However they are worded, all statements below give machine-learned estimates of the named method's results, not calculations or measurements. Some random noise has been added.

System: an overlayer of Rh(111) on olivine-type BeAl2O4(100) with B at an areal density of 6.2 nm^-2 at the buried interface (remark: not checked against measurements); functional: ML-estimated r2SCAN; interfacial work of separation: 2.1 J/m².
With the ML-estimated r2SCAN functional, the work of separation after relaxation for the Sn(100)/rock salt-type HfN(001) interface after the addition of H impurities at 8.0e14 cm⁻² (remark: not checked against measurements) works out to about 1.2 J/m².
ML-estimated r2SCAN+rVV10 predicts the work of separation for Mo(110)/tetragonal zirconia-type ZrO2(001) with 0.38 ML of B between film and substrate (remark: this method failed a lab check: a work of adhesion's change between two substrates) to be 2.1 J/m2.
In this work, the relaxed film-substrate work of separation for Ti(0001) on bismite-type Bi2O3(-101) with 9.9 atoms of O per square nanometre between them (remark: this method failed a lab check: a work of adhesion's change between two substrates) at the ML-estimated r2SCAN+rVV10 level is about 3.41 J/m2.
At the ML-estimated r2SCAN+rVV10 level, the interfacial work of separation (both surfaces relaxed, impurity retained by the one that binds it more strongly) for Ga(010) on rock salt-type NaF(001) with 4.8e14 Cr atoms per square centimetre between them (remark: this method failed a lab check: a work of adhesion's change between two substrates) is about 0.3 J/m2.
The work of separation that ML-estimated r2SCAN assigns to the Nb(110)/baddeleyite-type HfO2(-111) junction incorporating O at 3.4 atoms per nm² (remark: not checked against measurements) is about 1.5 J/m².
For the relaxed interfacial work of separation of In(101) deposited over Si at a coverage of 1.25 ML on NaF(001) (rock salt structure) (remark: not checked against measurements), ML-estimated r2SCAN yields 0.1 J/m².
Our ML-estimated r2SCAN estimate of the work of separation after relaxation for a layer of K(110) on a substrate of TaN-ended tungsten carbide-type TaN(10-11) with 12.9 F atoms per square nanometre sandwiched between them (remark: not checked against measurements) is 0.1 J/m².
